Estimates, from a fitted model

# ML-estimated Young's modulus [gigapascals]; ML-estimated thermal conductivity [W/(m K)]
BaSrKN: 13, 15.2
HfZrTaMnCN₅: 280, 7.2
Eu₀.₂Sm₀.₈: 35, 5.3
Nb₂NC: 460, 53
Ba0.92Ni4Sn4.93Sb7.07 (Im-3): 110, 14.6
Ga₀.₀₄Cu₂Ge₀.₉₆Se₃: 56, 1.61
Fe₄S₇: 270, 10.4
RbNbH₉Bi₃: 26, 1.63
ZrS₀.₀₂O₁.₉₈: 240, 6.7
CuZrWC₃: 280, 14.4
CeAs2Pt2: 130, 9.2
AgCeO₂: 90, 3.73
Gd₂O: 110, 5.8
Hf₂.₂₇Ni₂Sn₀.₇₃: 190, 11.4
FeAlPd₂ (Fm3̄m, #225): 130, 42.5
ZrFeTe: 180, 10.8